Surrogate-model predictions for possibly hypothetical materials

amorphous 66.7SiO2–11.1P2O5–22.2ZrO2 (mol%) by ML-r2SCAN with HSE06's shift (remark: a learned potential made the glass; this method failed a lab check) => estimated optical band gap Eg from the Tauc plot 6.04 eV
amorphous 48.1Nb2O5–51.9SiO2 (mol%) by ML-r2SCAN with HSE06's shift (remark: a learned potential made the glass; this method failed a lab check) => estimated optical band gap Eg from the Tauc plot 4.39 eV
amorphous Al0.38Hf0.24Sr0.2Zr0.18O1.093N0.345 by ML-r2SCAN with HSE06's shift (remark: a learned potential made the glass; this method failed a lab check) => estimated optical band gap Eg from the Tauc plot 3.98 eV
amorphous 90.7ZrO2–9.3Ta2O5 (mol%) by ML-r2SCAN with HSE06's shift (remark: a learned potential made the glass; this method failed a lab check) => estimated optical band gap Eg from the Tauc plot 4.91 eV
amorphous 47.1In2O3–29.4ZnO–23.5WO3 (mol%) by ML-r2SCAN with HSE06's shift (remark: a learned potential made the glass; this method failed a lab check) => estimated optical band gap Eg from the Tauc plot 3.03 eV
amorphous 31.6La2O3–51.3ZrO2–17.1HfO2 (mol%) by ML-r2SCAN with HSE06's shift (remark: a learned potential made the glass; this method failed a lab check) => estimated optical band gap Eg from the Tauc plot 5.24 eV
amorphous Ge13As13Se74 by ML-r2SCAN with HSE06's shift (remark: a learned potential made the glass; this method failed a lab check) => estimated optical band gap Eg from the Tauc plot 1.69 eV
amorphous Hf0.85Zr0.15O0.819N0.787 by ML-r2SCAN with HSE06's shift (remark: a learned potential made the glass; this method failed a lab check) => estimated optical band gap Eg from the Tauc plot 3.16 eV
amorphous Sb44Si14Ta42 by ML-r2SCAN with HSE06's shift (remark: a learned potential made the glass; this method failed a lab check) => estimated optical band gap Eg from the Tauc plot 1.83 eV
amorphous Ge17Se57S26 by ML-r2SCAN with HSE06's shift (remark: a learned potential made the glass; this method failed a lab check) => estimated optical band gap Eg from the Tauc plot 1.88 eV
amorphous 55.1HfO2–22.5Y2O3–22.5Ta2O5 (mol%) by ML-r2SCAN with HSE06's shift (remark: a learned potential made the glass; this method failed a lab check) => estimated optical band gap Eg from the Tauc plot 5.01 eV
amorphous 30.4B2O3–29.6Ta2O5–40WO3 (mol%) by ML-r2SCAN with HSE06's shift (remark: a learned potential made the glass; this method failed a lab check) => estimated optical band gap Eg from the Tauc plot 4.34 eV
amorphous 24.2Nb2O5–41PbO–34.8BaO (mol%) by ML-r2SCAN with HSE06's shift (remark: a learned potential made the glass; this method failed a lab check) => estimated optical band gap Eg from the Tauc plot 3.72 eV
amorphous La28In11Ta61 by ML-r2SCAN with HSE06's shift (remark: a learned potential made the glass; this method failed a lab check) => estimated optical band gap Eg from the Tauc plot 2.44 eV
amorphous In22Se42Te36 by ML-r2SCAN with HSE06's shift (remark: a learned potential made the glass; this method failed a lab check) => estimated optical band gap Eg from the Tauc plot 0.84 eV
amorphous Ge0.8Pb0.11Mg0.09O0.57N0.82 by ML-r2SCAN with HSE06's shift (remark: a learned potential made the glass; this method failed a lab check) => estimated optical band gap Eg from the Tauc plot 3.16 eV